Surrogate-model predictions

Fm-3m YH2(110) on Cmc21 WP2(021) was studied in surrogate r2SCAN+rVV10, where its ideal work of separation equals 2.14 J/m^2. orthorhombic MgSiN2(100) grown on rhombohedral AgScO2(01-12) was studied in surrogate r2SCAN+rVV10, where its ideal work of separation equals 1.79 J/m^2. Within surrogate r2SCAN+rVV10, Pna21 MgSiN2(010) on Pnma GdScO3(110) is found to have an ideal work of separation of 2.37 J/m^2. Within surrogate r2SCAN+rVV10, monoclinic HfTe3(001) grown on tetragonal Sr2TiO4(001) (remark: this method failed a lab check: work of separation) is found to have an ideal work of separation of 0.49 J/m^2.